Machine-learning estimates, not calculations

compound & method & remark & work of separation W$_{sep}$ [J m-2] \\
\hline
I41md TaAs(001) on Pna21 MgSiN2(100) & ML-predicted r²SCAN+rVV10 & this method failed a lab check: work of separation & 2.5 \\
NbSb$_{2}$(20$\bar{1}$) covered by ErMg(100) & ML-predicted r²SCAN+rVV10 & - & 2.6 \\
Pm-3m TmTl(100) on Cmc21 Zn2PN3(100) & ML-predicted r²SCAN+rVV10 & this method failed a lab check: work of separation & 2.5 \\
Zr(0001)/KMgF$_{3}$(110) interface & ML-predicted r²SCAN+rVV10 & this method failed a lab check: a work of adhesion's change between two substrates & 1 \\
ZrSe$_{3}$(001) covered by cubic BN(100) & ML-predicted r²SCAN+rVV10 & - & 0.5 \\
Mg$_{2}$NF(001) covered by Ti(0001) & ML-predicted r²SCAN+rVV10 & this method failed a lab check: work of separation & 2 \\
C2/c SrSiO3(11-1) on P21/c Pb2O3(10-2) & ML-predicted r²SCAN+rVV10 & - & 0.7 \\
P6/mmm NbAu2(10-10) on Pm-3m ScPt3(100) & ML-predicted r²SCAN+rVV10 & - & 5.5 \\